# Values estimated by a neural network for known or invented materials (not simulated directly)

When TiSeO4·H2O (C2/c) is calculated with ML-r2SCAN+U and HSE06, the electronic permittivity is 3.47. We ran ML-r2SCAN+rVV10 with HSE06 band edges on a ScGe2(010)/AlF3(0001) stack (remark: this method failed a lab check) and found that its electron barrier is 2.81 eV. When Sr2Cu2Ag (Immm) is calculated with ML-r2SCAN, the bulk modulus is 42.2 GPa. We ran ML-r2SCAN with HSE06 band edges on a B_Ge center in CaMgGe (Pnma) (in the growth that favours it most) (remark: further charges may be stable) and found that its formation energy with Fermi level in mid gap is 1.56 eV. When the a-P0.5Ga0.5O1.22N0.52–GaN interface is calculated with ML-r2SCAN with hybrid band edges (remark: a learned potential made the glass; this method failed a lab check), the electron barrier is 2.42 eV. We ran ML-r2SCAN+rVV10 on Sn(100) on Ga2O3(100) (β-gallia type) (remark: this method failed a lab check) and found that its work of separation is 0.41 J/m². When the Hf3Si2(110)/CaBr2(010) interface is calculated with ML-r2SCAN+rVV10 (remark: this method failed a lab check), the work of separation is 0.95 J/m². When amorphous Co25Ti43In32 is calculated with ML-r2SCAN (remark: a learned potential made the glass), the density is 6.82 g/cm³. When the (010) surface of Sr4N2Te (Cmcm) is calculated with ML-r2SCAN, the adsorption energy of H by r2SCAN is -0.86 eV. We ran ML-r2SCAN+rVV10 on the ThO2(110)/Sr3P2O8(01-12) interface (remark: this method failed a lab check) and found that its work of separation is 1.21 J/m². We ran ML-r2SCAN on a film of Ni3Ta on a-HfO2 (remark: a learned potential made the glass; this method failed a lab check) and found that its effective work function is 4.10 eV. We ran ML-HSE06 on As on Al's site in Ga7AlAs8 (Pbam) (remark: further charges may be stable) and found that its transition level above valence band (+1/0) is 0.80 eV. When Ni2FeOsO6 (R3) is calculated with ML-r2SCAN+U (remark: without LO-TO splitting), the top optical phonon is 716 cm-1. When Sr2S3N2 (Pmmn) is calculated with ML-r2SCAN, the energy of formation is -1.07 eV/atom. When non-crystalline (TiO2)0.55(SiO2)0.45 is calculated with ML-r2SCAN (remark: a learned potential made the glass), the static dielectric constant is 10.6. When a Mg_Ag center in Ag2MgSiSe4 (I-42m) is calculated with ML-HSE06 (remark: further charges may be stable), the transition level above valence band (+1/0) is 1.79 eV. We ran ML-r2SCAN on a neutral O vacancy in ScTa3O9 (C2/c) (O-rich) and found that its defect formation energy is 5.96 eV. We ran ML-r2SCAN on the (014) surface of CsGdF4 (P21/m) and found that its surface energy is 0.32 J/m2. When ordered Cs0.5Na0.5TlBr4 (R-3) is calculated with ML-r2SCAN+rVV10, the hole mass is 5.3 m_e. When the (111) surface plane of Co3AlC (Pm-3m) is calculated with ML-r2SCAN, the work function is 5.11 eV. When amorphous As23Se14Te63 is calculated with ML-r2SCAN+D3 (remark: a learned potential made the glass), the formation energy is 0.10 eV/atom. When CTaN3 (I212121) is calculated with ML-HSE06, the electronic permittivity is 6.81. We ran ML-r2SCAN with HSE06 band edges on TaV2 on AlN(10-10) (remark: this method failed a lab check) and found that its electron barrier is 2.47 eV. We ran ML-r2SCAN on the (10-14) surface of RbRuCl6 (R-3) (from the bulk band edges) and found that its ionization energy is 7.29 eV. We ran ML-r2SCAN with hybrid band edges on amorphous Ca2Sm2O5 on 4H-SiC (remark: a learned potential made the glass; this method failed a lab check; 4f levels left out) and found that its electron barrier is -0.47 eV. When amorphous Hf63Ge37 oxynitride with 17% N is calculated with ML-r2SCAN+rVV10 (remark: a learned potential made the glass), the density is 7.78 g/cm³. When monolayer PbI2 on PdBi2 is calculated with ML-r2SCAN+rVV10 with HSE06 band edges (remark: this method failed a lab check), the electron barrier is -0.31 eV. When the (10-12) surface plane of Zr2GaSe (P63/mmc) is calculated with ML-r2SCAN, the surface energy is 1.31 J/m2. When the junction between AlSb and In0.375Ga0.625As0.625P0.375, (110) orientation, at the in-plane lattice constant of InP is calculated with ML-HSE06 + spin-orbit coupling (remark: this method failed a lab check), the electron barrier from the first layer into the second is -0.62 eV. We ran ML-HSE06 on Fr3IO5 (C2) and found that its predicted band gap is 3.45 eV. We ran an ML model of a learned potential on non-crystalline Ge24Se47S29 and found that its density is 3.31 g/cm³. When AlAs/Zn on GaAs(001) is calculated with ML-HSE06 + spin-orbit coupling (remark: this method failed a lab check), the hole barrier from the first layer into the second is -0.24 eV.